Machine-learning estimates, not calculations

Q: What does surrogate DFT-HSE06 give for Se migration by the interstitial mechanism in Si3N4 in P63/m (β-phase, charge -2)?
A: The migration barrier is 0.25 eV.